# Machine-learning estimates for possibly hypothetical materials

We ran ML-DD-RSH-CAM on N vacancy in NaBNH5 (Pbca) (remark: further charges may be stable) and found that its transition level above valence band (+1/0) is 4.83 eV.

When oxygen-site fluorine (FO) in Ca$_{2}$FeGaO$_{5}$ (Ima2) is calculated with ML-r2SCAN with HSE06 band edges (remark: further charges may be stable), the transition level above valence band (+1/0) is 2.90 eV.

We ran ML-r2SCAN+rVV10 with HSE06 band edges on aluminum-site silicon (SiAl) in AgCdAlTe$_{3}$ (Cm) (remark: further charges may be stable) and found that its transition level above valence band (+1/0) is 0.80 eV.

We ran ML-r2SCAN+rVV10 with HSE06 band edges on Te on As's site in K3As (Fm-3m) (remark: further charges may be stable) and found that its transition level above valence band (+1/0) is 1.35 eV.

When interstitial O in La3O3N (R-3m) is calculated with ML-r2SCAN with HSE06 band edges (remark: further charges may be stable), the transition level above valence band (+1/0) is 0.47 eV.

When an arsenic interstitial (As$_\text{i}$) in PuZn$_{3}$As$_{3}$ (R-3) is calculated with ML-HSE06 (remark: further charges may be stable), the transition level above valence band (+1/0) is 0.27 eV.

We ran ML-r2SCAN with HSE06 band edges on O vacancy in Mg2O(CN2) (Pccn) (remark: further charges may be stable) and found that its transition level above valence band (+1/0) is 2.44 eV.

We ran ML-HSE06 on a sulfur-site vacancy (VS) in Cu$_{2}$GeSeS$_{2}$ (Cmc2$_{1}$) (remark: further charges may be stable) and found that its transition level above valence band (+1/0) is 0.02 eV.

When an oxygen-site vacancy (VO) in praseodymium orthotantalate (C2/c) is calculated with ML-r2SCAN with HSE06 band edges (remark: further charges may be stable; 4f levels left out), the transition level above valence band (+1/0) is 3.82 eV.

We ran ML-DD-RSH-CAM on phosphorus-site carbon (CP) in silicon diphosphide (Pbam) (remark: further charges may be stable) and found that its transition level above valence band (+1/0) is 0.04 eV.

When a hydrogen interstitial (H$_\text{i}$) in lithium niobite (R3m) is calculated with ML-HSE06 (remark: further charges may be stable), the transition level above valence band (+1/0) is 1.73 eV.

When interstitial H in Ag2P3 (C2/m) is calculated with ML-r2SCAN with HSE06 band edges (remark: further charges may be stable), the transition level above valence band (+1/0) is 0.94 eV.

We ran ML-r2SCAN on nitrogen-site sulfur (SN) in boron nitride (P6$_{3}$/mmc) (remark: further charges may be stable) and found that its transition level above valence band (+1/0) is 4.03 eV.

We ran ML-DD-RSH-CAM on silver-site carbon (CAg) in AgGaTeSe (I2$_{1}$2$_{1}$2$_{1}$) (remark: further charges may be stable) and found that its transition level above valence band (+1/0) is 0.87 eV.

We ran ML-DD-RSH-CAM on Sr on Ra's site in RaCa2O3 (Immm) (remark: further charges may be stable) and found that its transition level above valence band (+1/0) is 0.99 eV.

When a gadolinium interstitial (Gd$_\text{i}$) in M'-gadolinium tantalate is calculated with ML-r2SCAN with HSE06 band edges (remark: further charges may be stable), the transition level above valence band (+1/0) is 4.73 eV.